- SrZrO₃/PbZr₀.₇₅Sn₀.₂₅O₃ heterojunction grown on KNbO₃(001): an ML model of a dielectric-dependent hybrid + spin-orbit coupling (remark: this method failed a lab check) electron barrier from the first layer into the second -1.62 eV
- Ba0.5Sr0.5Hf0.75Ti0.25O3/Ba0.5Sr0.5Zr0.75Sn0.25O3 on Ca0.5Pb0.5Zr0.5Hf0.5O3(001): an ML model of a dielectric-dependent hybrid + spin-orbit coupling (remark: this method failed a lab check) electron barrier from the first layer into the second 1.17 eV
- β-(Al₀.₇₅In₀.₂₅)₂O₃/β-Al₁.₂₅In₀.₅Ga₀.₂₅O₃ heterojunction grown on β-AlIn₀.₂₅Ga₀.₇₅O₃(−201): an ML model of a dielectric-dependent hybrid + spin-orbit coupling (remark: this method failed a lab check) electron barrier from the first layer into the second -0.37 eV
- YAl₀.₅Sc₀.₅O₃/AgTa₀.₂₅Sb₀.₇₅O₃ heterojunction grown on LaScO₃(001): an ML model of a dielectric-dependent hybrid + spin-orbit coupling (remark: this method failed a lab check) electron barrier from the first layer into the second -3.70 eV
- BaTiO₃/SrHfO₃ heterojunction grown on SrHf₀.₂₅Sn₀.₇₅O₃(001): an ML model of a dielectric-dependent hybrid + spin-orbit coupling (remark: this method failed a lab check) electron barrier from the first layer into the second 2.46 eV
- AgNbO₃/KNbO₃ heterojunction grown on NdScO₃(001): an ML model of a dielectric-dependent hybrid + spin-orbit coupling (remark: this method failed a lab check) electron barrier from the first layer into the second 0.01 eV
- KTaO3/LaSc0.75Y0.25O3 on PbSn0.5Ti0.5O3(001): an ML model of a dielectric-dependent hybrid + spin-orbit coupling (remark: this method failed a lab check) electron barrier from the first layer into the second 2.69 eV
- SrZr0.25Hf0.75O3/LaScO3 on SrTiO3(001): an ML model of a dielectric-dependent hybrid + spin-orbit coupling (remark: this method failed a lab check) electron barrier from the first layer into the second 0.53 eV
- PbSnO₃/SrHf₀.₂₅Sn₀.₇₅O₃ heterojunction grown on Ba₀.₅Pb₀.₅Zr₀.₅Ge₀.₅O₃(001): an ML model of a dielectric-dependent hybrid + spin-orbit coupling (remark: this method failed a lab check) electron barrier from the first layer into the second 1.15 eV
- NaSbO₃/SrHf₀.₂₅Ti₀.₇₅O₃ heterojunction grown on GdScO₃(001): an ML model of a dielectric-dependent hybrid + spin-orbit coupling (remark: this method failed a lab check) electron barrier from the first layer into the second 1.49 eV
- Ba₀.₅Sr₀.₅HfO₃/LaGa₀.₂₅Sc₀.₇₅O₃ heterojunction grown on KNbO₃(001): an ML model of a dielectric-dependent hybrid + spin-orbit coupling (remark: this method failed a lab check) electron barrier from the first layer into the second 0.95 eV
- BaZrO₃/SrHf₀.₂₅Ti₀.₇₅O₃ heterojunction grown on BaHf₀.₇₅Ge₀.₂₅O₃(001): an ML model of a dielectric-dependent hybrid + spin-orbit coupling (remark: this method failed a lab check) electron barrier from the first layer into the second -1.25 eV